NiW7 [Im-3m] / ML-r²SCAN, quasi-harmonic to first order / mean linear thermal expansion at 300 K by r2SCAN 5.2 10⁻⁶/K
Na7Gd7PbO16 [R-3m] / ML-r²SCAN, quasi-harmonic to first order / mean linear thermal expansion at 300 K by r2SCAN 13.5 10⁻⁶/K
cubic Mo2SrO7 [No. 205] / ML-r²SCAN, quasi-harmonic to first order / mean linear thermal expansion at 300 K by r2SCAN 12.4 10⁻⁶/K
monoclinic ZnCu3Ba [No. 11] / ML-r²SCAN, quasi-harmonic to first order / mean linear thermal expansion at 300 K by r2SCAN 18.8 10⁻⁶/K
tetragonal TlFr4F5 [No. 79] / ML-r²SCAN, quasi-harmonic to first order / mean linear thermal expansion at 300 K by r2SCAN 27.5 10⁻⁶/K
orthorhombic Cu13Pt3 [No. 38] / ML-r²SCAN, quasi-harmonic to first order / mean linear thermal expansion at 300 K by r2SCAN 13.1 10⁻⁶/K
Sc6Ru7Al16 [Fm-3m] / ML-r²SCAN / mean linear thermal expansion at 300 K 8.6 ppm/K
cubic Cu3Ge3Mo4C2 [No. 215] / ML-r²SCAN, quasi-harmonic to first order / mean linear thermal expansion at 300 K by r2SCAN 9.1 10⁻⁶/K
monoclinic Mg3YN3 [No. 11] / ML-r²SCAN, quasi-harmonic to first order / mean linear thermal expansion at 300 K by r2SCAN 9.8 10⁻⁶/K
tetragonal AlGaAg2S4 [No. 82] / ML-r²SCAN, quasi-harmonic to first order / mean linear thermal expansion at 300 K by r2SCAN 6.7 10⁻⁶/K
rhombohedral PtCr2O6F12 [No. 148] / ML-r²SCAN / mean linear thermal expansion at 300 K 29.3 ppm/K
tetragonal Sn6InZn4Pt [No. 111] / ML-r²SCAN, quasi-harmonic to first order / mean linear thermal expansion at 300 K by r2SCAN 16.9 10⁻⁶/K
orthorhombic VHf2B [No. 63] / ML-r²SCAN, quasi-harmonic to first order / mean linear thermal expansion at 300 K by r2SCAN 7.1 10⁻⁶/K
orthorhombic HfThBa2O6 [No. 50] / ML-r²SCAN, quasi-harmonic to first order / mean linear thermal expansion at 300 K by r2SCAN 7.8 10⁻⁶/K
monoclinic YScBMo2N7 [No. 4] / ML-r²SCAN / mean linear thermal expansion at 300 K 5.1 ppm/K
orthorhombic MoW3S8 [No. 19] / ML-r²SCAN+rVV10 / mean linear thermal expansion at 300 K 6.8 ppm/K
Pd16S3 [C2/c] / ML-r²SCAN, quasi-harmonic to first order / mean linear thermal expansion at 300 K by r2SCAN 13.5 10⁻⁶/K
orthorhombic BiLa2Te [No. 63] / ML-r²SCAN, quasi-harmonic to first order / mean linear thermal expansion at 300 K by r2SCAN 10.9 10⁻⁶/K
tetragonal O4HfC4 [No. 87] / ML-r²SCAN, quasi-harmonic to first order / mean linear thermal expansion at 300 K by r2SCAN 3.8 10⁻⁶/K
tetragonal PdSnCuTi2 [No. 121] / ML-r²SCAN, quasi-harmonic to first order / mean linear thermal expansion at 300 K by r2SCAN 10.7 10⁻⁶/K
hexagonal Au4Ag3Sr9 [No. 194] / ML-r²SCAN / mean linear thermal expansion at 300 K 18.2 ppm/K
monoclinic PbONH [No. 12] / ML-r²SCAN+rVV10, quasi-harmonic to first order / mean linear thermal expansion at 300 K by r2SCAN 16.3 10⁻⁶/K
orthorhombic BiAgTi4 [No. 65] / ML-r²SCAN, quasi-harmonic to first order / mean linear thermal expansion at 300 K by r2SCAN 11.7 10⁻⁶/K
SrMgTe2 [P-1] / ML-r²SCAN+rVV10 / mean linear thermal expansion at 300 K 16.4 ppm/K